Surrogate-model predictions

bcc W(110) with a TbZn(110) overlayer was studied in surrogate r²SCAN+rVV10, where its work of separation equals 3.61 J/m^2.
Within surrogate r²SCAN+rVV10, hexagonal BN(0001) with a PtIn$_{2}$(110) overlayer (remark: this method failed a lab check: work of separation) is found to have a work of separation of 0.34 J/m^2.